* GaAs/AlAs1−xSbx (x = 0.8125) interface, coherently strained to (001)-oriented ZnSe0.9375Te0.0625: ML-HSE06 + SOC (remark: this method failed a lab check) hole barrier from the first layer into the second -0.54 eV